These calculated values have been blurred a little, so none is exact

approximate hybrid DFT (HSE06) gives the C-C pair (C_N–C_N) in sinoite (disilicon dinitride oxide) an E_bind ((C_N-C_N) (q = -1) from C_N (q = -1) + C_N (q = 0), > 0 is attractive) of 0.44 eV.
approximate DFT (r2SCAN) gives Ge interstitial migration in elemental silicon (Si) (Fd-3m, #227) (diamond-cubic, q = 0) a migration barrier for 3D diffusion of 0.6 eV.
approximate hybrid DFT (HSE06) gives a vacancy of O next to interstitial H in HfZrO4 (Pc) (an ordered alloy) (remark: the atom fills the vacancy) an E_bind (EF at midgap, > 0 is attractive) of 0.4 eV.
approximate DFT (r2SCAN) gives V_C-mediated N_C diffusion in carborundum (SiC) (F-43m, #216) (3C, q = +1) a migration barrier for 3D diffusion of 4.38 eV.
approximate hybrid DFT (HSE06) predicts that the Lu-La pair (Lu_Hf–La_Hf) in monoclinic hafnium dioxide (remark: the host may rearrange around La_Hf–Lu_Hf(0)) has a transition level (0/2-) below Ec of 4.94 eV.
approximate hybrid DFT (HSE06) gives the Nb-C pair (Nb_Zr–C_O) in m-zirconium oxide an E_bind ((C_O-Nb_Zr) (q = -2) from C_O (q = -2) + Nb_Zr (q = 0), > 0 is attractive) of 0.21 eV.
approximate DFT (r2SCAN) gives Hf interstitial migration in silicon dioxide (SiO2) (P3221, #154) (α-quartz, q = +2) (remark: The lowest form's or the saddle's largest moves, in the smaller cell and then in HSE06, add up to over 0.8 Å, so HSE06's value is less sure; At the highest saddle the closed shell isn't the lowest electronic state) a migration barrier Em in the [0 0 1] direction of 1.93 eV.
approximate hybrid DFT (HSE06) gives the Mn-As pair (Mn_Ga–As_N) in α-gallium(III) nitride an E_bind ((As_N-Mn_Ga) (q = +2) from As_N (q = 0) + Mn_Ga (q = +2), > 0 is attractive) of 1.3 eV.